crystal, space group, case, method, remark, result
amorphous Si0.81Al0.19O0.818N0.725, -, -, ML-r²SCAN, a learned potential made the glass, static dielectric constant 6.82
EuSi2Bi2O, "P4/mmm, no. 123", -, ML-r²SCAN, -, shear modulus 23.5 GPa
Zr5H10N10O2, P-1, -, ML-r²SCAN+rVV10, -, hole mass 2.47 m_e
Fe2Te2Se, P21/m, -, ML-HSE, -, predicted band gap 0.05 eV
Zn2(SO3)(SO4), P42/m, (110) surface, ML-r²SCAN+rVV10, -, ionization energy 7.53 eV
Y8RuNi8Bi7, "F-43m, no. 216", -, ML-r²SCAN, -, energy of formation -0.60 eV/atom
oxygen in copper at 750 K, -, -, ML-r²SCAN, -, free energy of segregation to grain boundaries -0.81 eV
Zr7WN8, "Fm-3m, no. 225", -, ML-PBEsol+SOC, -, phonon-limited resistivity at 300 K 28.5 μΩ cm
Cu3SbS3(100) surface, "P2_1/c, no. 14", -, ML-r²SCAN+rVV10, -, surface energy 0.38 J/m2
crystalline Ni3Ti on amorphous HfO2 with 4.5 O/nm² between them, -, -, ML-r²SCAN, a learned potential made the glass; this method failed a lab check, effective work function 4.32 eV
GaCu7Ru3O10, C2/m, -, ML-r²SCAN, -, shear modulus 45.2 GPa
Li4Hf3IrRhS11, P213, N on S's site, ML-HSE, further charges may be stable, transition level above valence band (0/-1) 0.50 eV
Bi3O2S3, "I4/mmm, no. 139", Ir_i, "an ML model of the study of a defect (r²SCAN+rVV10, against HSE06's band edges)", further charges may be stable, "defect's formation energy in mid-gap, under the growth that favours it 2.77 eV"
film of Pd(001) on TaN(10−11) (ε-TaN type), -, -, ML-r²SCAN+rVV10, this method failed a lab check, work of separation 3.79 J/m²
monoclinic Ga2O3(100)/CuGaSe2(101) heterojunction, -, -, ML-r²SCAN+rVV10 with HSE06 band edges, -, valence offset (film less substrate) -2.80 eV
RbSmO2, R-3m, (10-14) surface, ML-r²SCAN, -, surface energy 0.56 J/m2
Cs3CrF7, "P2, no. 3", -, ML-r²SCAN+U, -, bulk modulus 21.9 GPa
Ti14Nb7GePd7O7, "R-3m, no. 166", -, ML-r²SCAN, -, shear modulus 79 GPa
Y4PtPTe2, "P2/m, no. 10", -, ML-r²SCAN+rVV10, -, energy of formation -1.58 eV/atom
Fe3Si2PRh3, "R3m, no. 160", -, ML-GGA-PBEsol, -, bulk modulus 229 GPa
Hf2Cu, I4/mmm, "neutral Cu vacancy, Cu-rich", ML-r²SCAN, -, defect formation energy 1.28 eV
junction between In0.3125Al0.6875As0.75P0.25 and AlAsP (P fraction 0.5) (substrate: InP0.9375Sb0.0625(110)), -, -, ML-HSE06+SOC, this method failed a lab check, electron barrier from the first layer into the second -0.23 eV
Cs3La3HgCd2Se9, Cmcm, -, ML-HSE06 with spin-orbit coupling, -, predicted band gap 2.26 eV
amorphous Bi24Ge38Sb30Se8, -, -, ML-r²SCAN+rVV10, a learned potential made the glass, density 6.28 g/cm³